| Formula | Symmetry | Functional | Result |
|---|---|---|---|
| Ba6Cu2AgSb9 | Fmmm | ML-r2SCAN meta-GGA | volume-specific absorption cross-section σ_abs/V of a small sphere in H₂O (400–700 nm) 16 μm²/μm³ |
| CsNa3(NO3)4 | R32 | ML-r2SCAN shifted to the HSE06 gap | optical birefringence at 589 nm 0.24 |
| BaLaCuNbO6 | P1 | ML-r2SCAN+U | T_MFA 44 K |
| EuSc2(SeO3)4 | P2/m | ML-r2SCAN meta-GGA | energy offset ΔE to the next same-spin valence band 0.01 eV |
| C5H5N5O | P21/c | ML-r2SCAN+rVV10 shifted to the HSE06 gap | direct-transition absorption onset at α = 1 × 10⁴ cm⁻¹ 4.3 eV |
| Sr2CaSbN | P4/mmm | ML-r2SCAN+rVV10 | m*_DOS,h 0.4 mₑ |
| K2Na2Lu4Ta2O13 | C2/c | ML-r2SCAN shifted to the HSE06 gap | α_direct at λ = 589 nm 0 per μm |
| Yb9Re3Si6B29 | Imm2 | ML-r2SCAN meta-GGA | single-crystal elastic constant C13 68 GPa |
| Sn3MgFe8 | R3m | ML-r2SCAN meta-GGA | E-modulus 131 GPa |
| Nd3TeO6(BO3) | P63 | ML-r2SCAN meta-GGA | highest LO phonon frequency at Γ 1327 1/cm |
| CeY3S6 | P21/m | ML-r2SCAN+rVV10 | cohesive energy 6.0 eV per atom |
| serpentine Ni3Ge2O5(OH)4 | P31m | ML-r2SCAN+U+rVV10 shifted to the HSE06 gap | long-wavelength index of refraction 1.8 |
| Rh4Al11 | R3 | ML-r2SCAN meta-GGA | total density of states (TDOS) at EF 0.24 per eV per atom |
| LaCaCo2Au2 | P-4m2 | ML-r2SCAN meta-GGA | bulk modulus under hydrostatic loading 76 GPa |
| CsCo2Te2 | I4/mmm | ML-r2SCAN meta-GGA | charge-current spin polarization Pj 27 % |
| Y2PtCu3 | Pmm2 | ML-r2SCAN meta-GGA | single-crystal elastic constant C66 24 GPa |
| Ba4RhAl5Sn | P4/nmm | ML-r2SCAN meta-GGA | ε2 at 0.5 eV excluding the intraband (Drude) term 21 |
| NaTlCeBr6 | P-31c | ML-r2SCAN+rVV10 shifted to the HSE06 gap | long-wavelength index of refraction 2.0 |
| Sr3Mg2In10Sn15 | P3m1 | ML-r2SCAN meta-GGA | ε2 at 2 eV excluding the intraband (Drude) term 30 |
| Sr16V7MoO32 | P-1 | ML-r2SCAN+U | single-crystal elastic constant C66 79 GPa |
| Ca5In2As6 | Pbam | ML-r2SCAN shifted to the HSE06 gap | α_direct at λ = 589 nm 10 per μm |
| Ba2Ni5Pd4 | C2/m | ML-r2SCAN meta-GGA | Fermi velocity vF (rms) 2.7 ×10⁵ m/s |
| Rb3Al9O2S13 | P-6 | ML-r2SCAN shifted to the HSE06 gap | real part of the refractive index at 589 nm with the electric field perpendicular to c 2.0 |
| Nb6PtAg5 | Immm | ML-r2SCAN meta-GGA | real part of the dielectric function at 633 nm -8 |